crystal & functional & remark & energy of formation from the elements [eV atom⁻¹] \\
\hline
amorphous Ta2O5–SrO (50.4 mol% Ta2O5, 49.6 mol% SrO) & ML-r2SCAN+rVV10 & a learned potential made the glass & -3.2 \\